Estimates from a network trained on simulations (not first-principles results):

[ML-r²SCAN+rVV10] CuAu3(110) (Pm-3m)/MgMoN2(10-12) (P6_3/mmc) interface (remark: this method failed a lab check): ideal work of separation (W_sep) = 2.36 J/m2
[ML-DFT-r2SCAN] Ti3Ni on amorphous HfO2 (remark: a learned potential made the glass): unrelaxed work of separation = 3.81 J/m2
[an ML model of a learned potential] amorphous germanium-tellurium-selenium (17 at.% Ge, 22 at.% Te and 61 at.% Se): density (d) = 4.44 g/cc
[ML-r²SCAN+rVV10] single-layer WSi2N4/ruthenium(0001) interface: unrelaxed work of separation W_sep = 0.50 J/m2
[ML-DFT-r2SCAN] BaInTaO5 [C2/c]: ε∞ (r2SCAN) = 4.07
[ML-r²SCAN+rVV10] In2Ga6Se9S3 [I4_1md]: hole effective mass mh* = 1.86 m_0
[an ML model of a dielectric-dependent hybrid with spin–orbit coupling] CaxPb1−xTiO3 (x = 0.5)–lead titanate heterointerface on a (001) La0.5Bi0.5GaO3 substrate (remark: this method failed a lab check): conduction band offset of PbTiO3 with respect to Ca0.5Pb0.5TiO3 = -0.09 eV
[ML-r²SCAN+rVV10] CuAu(101) bonded to yttrium disilicate (111) (remark: this method failed a lab check): separation work = 0.77 J/m2
[ML-r²SCAN+rVV10] copper(110) (Fm-3m)/strontium metaantimonate (11-20) (P-31m) interface (remark: this method failed a lab check): ideal work of separation (W_sep) = 1.87 J/m2
[ML-r²SCAN+rVV10 with HSE06 band edges] Cr(110) on SnO2(101) (rutile structure): φBn = -0.37 eV
[ML-DFT-HSE06] AlN [P42/mnm], Co on Al's site (remark: further charges may be stable): E(+1/0) - E_VBM = 0.53 eV
[ML-DFT-r2SCAN] Y5Zr3ScAlCo5 [Cmcm]: ρ(300 K) = 126 μΩ·cm
[ML-r²SCAN+U] cobalt(III) bromide (CoBr3) [I4_1/a]: compression modulus = 10.3 GPa
[ML-DFT-HSE06] Na3Ce2ZrSe6 [C2/m]: estimated band gap = 0.09 eV
[ML-r²SCAN with HSE06 band edges] Ti2Cu3/zinc oxide (000-1) contact (remark: this method failed a lab check): φBn = 0.11 eV
[ML-DFT-r2SCAN] amorphous SiO2/HfO2 with an oxide layer of 75% La and 25% C (remark: a learned potential made the glass; this method failed a lab check; the HfO2 is largely crystalline): ΔVt = -0.615 V